Values estimated by a neural network for materials that may not exist (not calculations).

* monoclinic PbMgI<sub>4</sub> (space group C2/m, no. 12): ML-r²SCAN+rVV10 isotopically pure average lattice thermal conductivity at room temperature (r2SCAN, BTE) 0.92 W/mK
* tetragonal Sc<sub>2</sub>SeO<sub>6</sub> (space group P4<sub>1</sub>22, no. 91): ML-r²SCAN (remark: without LO-TO splitting) highest phonon wavenumber at q = 0 (without LO–TO splitting) 800 1/cm
* junction between Al<sub>x</sub>Ga<sub>1−x</sub>As (x = 0.1875) and In<sub>x</sub>Al<sub>1−x</sub>As (x = 0.25), strained to In<sub>0.8125</sub>Al<sub>0.1875</sub>P (001): ML-HSE06 + spin-orbit coupling (remark: this method failed a lab check) valence band step from In<sub>0.25</sub>Al<sub>0.75</sub>As to Al<sub>0.1875</sub>Ga<sub>0.8125</sub>As 0.40 eV
* hexagonal B<sub>2</sub>S<sub>3</sub> (space group P6<sub>1</sub>, no. 169): ML-r²SCANh (remark: without LO-TO splitting) highest phonon wavenumber at q = 0 (without LO–TO splitting) 873 1/cm